ML-HSE06 gives Se_As in orthorhombic Ba₃Na₄As₄ in #71 (remark: further charges may be stable) a transition level ε(+/0) measured from the VBM of 0.61 eV. ML-r²SCAN with HSE06 band edges predicts that Sc on Mo's site in Sc24Mo3WO48 in C2/c (remark: further charges may be stable) has a transition level ε(+/0) measured from the VBM of 0.92 eV.